Moreover, B₂Cs₂Sb₃ has an ML-estimated characteristic Debye temperature of 75 kelvins.
Moreover, Sr₂CdTe₀.₆₈W₀.₃₂O₆ (I4/m) has an ML-estimated characteristic Debye temperature of 350 kelvins.
Moreover, Ge₆Mn₃Pt₄ has an ML-estimated characteristic Debye temperature of 260 kelvins.
Moreover, Cu₁.₁₁Mn₀.₉P₀.₀₇₉₂As₀.₉₁₀₈ has an ML-estimated characteristic Debye temperature of 230 kelvins.